Learned estimates of DFT results for real and hypothetical materials.

At the ML-r²SCAN+U level, Ga2ZrO2(BO3) in Pbam shows a hole effective mass of 2.05 mₑ. According to ML-r²SCAN+U, Ni3SiO5 in P4/mnc has a hole effective mass of 2.78 mₑ. At the ML-r²SCAN+rVV10 level, Cs2F3Se4 in P-1 shows a hole effective mass of 3.20 mₑ. At the ML-r2SCAN meta-GGA level, SrCo2F6 in Cm shows a hole effective mass of 36 mₑ. According to ML-r2SCAN meta-GGA, barium cyanate in R3̄c, No. 167 has a hole effective mass of 8.1 mₑ. At the ML-r²SCAN+U level, NASICON-type rubidium zirconium phosphate shows a hole effective mass of 3.3 mₑ. At the ML-r²SCAN+rVV10 level, NaSr₃Li₁₁HoP₇ in P1, No. 1 shows a hole effective mass of 0.63 mₑ. According to ML-r2SCAN meta-GGA, GdGe₁₇Si₆O₄₇F in P1, No. 1 has a hole effective mass of 14.6 mₑ. According to ML-r2SCAN meta-GGA, PdTaO₄ in C2/c, No. 15 has a hole effective mass of 3.05 mₑ. At the ML-r²SCAN+rVV10 level, Na2ZnSn2Se6 in P4/ncc shows a hole effective mass of 1.33 mₑ. At the ML-r2SCAN meta-GGA level, LiZrNiIn in Fmm2, No. 42 shows a hole effective mass of 0.88 mₑ. According to ML-r2SCAN meta-GGA, BaSrRa₂O₂S₂ in P3m1, No. 156 has a hole effective mass of 1.90 mₑ. At the ML-r²SCAN, without spin-orbit coupling, averaged at 300 K, over all directions level, lanthanum oxyselenide in I4/mmm, No. 139 shows a direction-averaged hole mass of 0.85 mₑ. At the ML-r²SCAN+rVV10 level, Rb11NaHfPa2S13 in P-1 shows a hole effective mass of 8.5 mₑ. At the ML-r2SCAN meta-GGA level, Ba₂(SO₄)₂·H₂O in P2₁, No. 4 shows a hole effective mass of 20.0 mₑ. At the ML-r²SCAN+rVV10 level, Cs2SmScTe4 in P2/m shows a hole effective mass of 0.51 mₑ. According to ML-r2SCAN meta-GGA, Cs3EuSb2O6 in P-3m1 has a hole effective mass of 2.88 mₑ. At the ML-r²SCAN+rVV10 level, C₃H₁₃CaO₁₁P in P2₁, No. 4 shows a hole effective mass of 14.7 mₑ. At the ML-r²SCAN+rVV10 level, Rb₆Zr₅Br₃Cl₂₁ in R3, No. 146 shows a hole effective mass of 8.7 mₑ. According to ML-r²SCAN+U, La₃SmFe₄O₁₂ in Pm, No. 6 has a hole effective mass of 1.64 mₑ. At the ML-r2SCAN meta-GGA level, Na2PdPtO4 in P2/m shows a hole effective mass of 1.93 mₑ. At the ML-r²SCAN+rVV10 level, ScPSe₂S₂ in P1, No. 1 shows a hole effective mass of 1.28 mₑ. At the ML-r²SCAN+rVV10 level, NaBBr₄ in P4̄2c, No. 112 shows a hole effective mass of 2.62 mₑ. At the ML-r²SCAN+rVV10 level, RbLiThSe₃ in Cmcm, No. 63 shows a hole effective mass of 1.79 mₑ.